# Values estimated by a neural network for known or invented materials (not calculations)

Q: What does ML-r2SCAN meta-GGA give for a dilute V solute in Ru (P63/mmc)?
A: The heat of solution with respect to the pure elemental solute is -0.66 eV.

Task: estimate the ML-r2SCAN meta-GGA result for PtZnKSb(110) surface (#19).
Answer: VBM depth below vacuum 3.03 eV

Task: estimate the ML-DFT (PBEsol) result for LiMn6B2 (P212121).
Answer: heat of formation -0.11 eV per atom

Q: What does ML-r2SCAN meta-GGA give for Sc₆O₈S (#32)?
A: The average electron effective mass is 1.33 m_0.

Task: estimate the ML-r2SCAN meta-GGA result for CuNH₃Cl(110) surface (#199).
Answer: VBM depth below vacuum 4.58 eV

Task: estimate the ML-r2SCAN meta-GGA result for Tc2CoB2 (Immm).
Answer: electron-phonon resistivity at 300 K 30.9 μΩ·cm

Q: What does ML-r2SCAN meta-GGA give for La₂BaGe₂ (#139)?
A: The predicted electronic band gap is 0.00 eV.

Q: What does ML-r²SCAN+U give for NbBiNa₂O₆ (#14)?
A: The shear modulus is 83 GPa.

Q: What does ML-r²SCAN+rVV10 give for Ag₂CaBaP₂ (#164) (for T = 300 K)?
A: The monoisotopic lattice thermal conductivity is 2.90 W/(m K).

Task: estimate the ML-r²SCAN+rVV10 result for amorphous Si45Mg30Fe25 oxide (remark: a learned potential made the glass).
Answer: elastic modulus (E) 87 GPa

Q: What does ML-r²SCAN+rVV10 with HSE06 band edges give for F-43m CdS(110) on Fd-3m C(110), fit 2?
A: The Ev(CdS) - Ev(C) is -0.50 eV.

Q: What does ML-r2SCAN meta-GGA give for V4Rh4Ir5 (I4/m)?
A: The plasma frequency ωp is 3.43 eV.

Task: estimate the ML-r²SCAN+rVV10 result for I4/m Ti5Te4(110) on I4/m Nb5Te4(110) (remark: this method failed a lab check).
Answer: work of interfacial separation 0.72 J m⁻²

Task: estimate the ML-r2SCAN meta-GGA result for Ni₂₅Si₉(101̄1) surface (#147).
Answer: work function φ 4.70 eV

Task: estimate the ML-r2SCAN meta-GGA result for W₁₂Po₂Se₁₁S₁₁ (#157).
Answer: shear modulus 30.4 GPa

Q: What does ML-DFT-LDA give for Ga₂ZnCa₄ (#166)?
A: The heat of formation is -0.33 eV per atom.